A fitted model's guesses.

CaFeGe (P4/nmm) by ML-r2SCAN -> average phonon frequency ⟨ω⟩ 168 cm⁻¹
Y<sub>2</sub>(GeN<sub>2</sub>)<sub>3</sub> (R-3c) by ML-r2SCAN -> average phonon frequency ⟨ω⟩ 397 cm⁻¹
La<sub>3</sub>Gd<sub>9</sub>Al<sub>4</sub>O<sub>24</sub> (P1) by ML-r2SCAN -> average phonon frequency ⟨ω⟩ 333 cm⁻¹
ZrTa<sub>2</sub>O<sub>5</sub> (Cc) by ML-r2SCAN+U -> average phonon frequency ⟨ω⟩ 363 cm⁻¹
CsZnCl3 (Pm-3m) by ML-r2SCAN+rVV10 -> average phonon frequency ⟨ω⟩ 128 cm⁻¹
Ba<sub>6</sub>IrIn (C2/m) by ML-r2SCAN -> average phonon frequency ⟨ω⟩ 65 cm⁻¹
MnLuVO6 (Cm) by ML-r2SCAN+U -> average phonon frequency ⟨ω⟩ 393 cm⁻¹
InAgGeS4 (I-4) by ML-r2SCAN -> average phonon frequency ⟨ω⟩ 200 cm⁻¹
AlPd2Ce (Pnma) by ML-r2SCAN -> average phonon frequency ⟨ω⟩ 141 cm⁻¹
Ba<sub>3</sub>Ce<sub>3</sub>Th<sub>7</sub>O<sub>23</sub> (R3) by ML-r2SCAN -> average phonon frequency ⟨ω⟩ 276 cm⁻¹
Fr<sub>2</sub>MgFe(CN)<sub>6</sub> (Pmm2) by ML-r2SCAN -> average phonon frequency ⟨ω⟩ 521 cm⁻¹
ZnTe2 (P-3m1) by ML-r2SCAN+rVV10 -> average phonon frequency ⟨ω⟩ 97 cm⁻¹
scandium chloride (R-3) by ML-r2SCAN+rVV10 -> average phonon frequency ⟨ω⟩ 188 cm⁻¹
CoMnV<sub>4</sub>O<sub>12</sub> (C2) by ML-r2SCAN+U -> average phonon frequency ⟨ω⟩ 394 cm⁻¹
Rb3V5O14 (P31m) by ML-r2SCAN -> average phonon frequency ⟨ω⟩ 364 cm⁻¹
In<sub>2</sub>Sn<sub>2</sub>O<sub>7</sub> (Fd-3m) by ML-r2SCAN -> average phonon frequency ⟨ω⟩ 344 cm⁻¹
Ag<sub>5</sub>Nb<sub>4</sub>O<sub>12</sub> (C2/m) by ML-r2SCAN -> average phonon frequency ⟨ω⟩ 296 cm⁻¹
CaSc<sub>16</sub>GaTe<sub>12</sub>Se<sub>7</sub> (Imma) by ML-r2SCAN+rVV10 -> average phonon frequency ⟨ω⟩ 142 cm⁻¹
Ag<sub>5</sub>(PO<sub>4</sub>)Te (P4/nmm) by ML-r2SCAN -> average phonon frequency ⟨ω⟩ 271 cm⁻¹
ScGa<sub>3</sub>O<sub>6</sub> (Cm) by ML-r2SCAN -> average phonon frequency ⟨ω⟩ 383 cm⁻¹
BaBiO<sub>2</sub>(NO<sub>3</sub>) (Cm) by ML-r2SCAN -> average phonon frequency ⟨ω⟩ 410 cm⁻¹
B20-type manganese monogermanide by ML-r2SCAN -> average phonon frequency ⟨ω⟩ 164 cm⁻¹
NaLaSiO<sub>4</sub> (Pnma) by ML-r2SCAN -> average phonon frequency ⟨ω⟩ 383 cm⁻¹
LaPdF5 (P-1) by ML-r2SCAN -> average phonon frequency ⟨ω⟩ 232 cm⁻¹
Ba3Sc2(PO4)4 (P21/c) by ML-r2SCAN -> average phonon frequency ⟨ω⟩ 451 cm⁻¹
GdFe<sub>2</sub>O<sub>5</sub> (Pbam) by ML-r2SCAN+U -> average phonon frequency ⟨ω⟩ 353 cm⁻¹
KMn(SeO<sub>4</sub>)<sub>2</sub> (P-1) by ML-r2SCAN -> average phonon frequency ⟨ω⟩ 384 cm⁻¹
Mg<sub>5</sub>Ru<sub>2</sub>Se<sub>8</sub>S (P-1) by ML-r2SCAN -> average phonon frequency ⟨ω⟩ 184 cm⁻¹
C<sub>3</sub>H<sub>6</sub>CdO<sub>6</sub> (C2/c) by ML-r2SCAN+rVV10 -> average phonon frequency ⟨ω⟩ 993 cm⁻¹
Ta9MoSe25 (C2) by ML-r2SCAN+U -> average phonon frequency ⟨ω⟩ 157 cm⁻¹
TaFeRuAl (F-43m) by ML-r2SCAN -> average phonon frequency ⟨ω⟩ 234 cm⁻¹
Li<sub>3</sub>Fe(NO<sub>2</sub>)<sub>6</sub> (R-3) by ML-r2SCAN+U -> average phonon frequency ⟨ω⟩ 517 cm⁻¹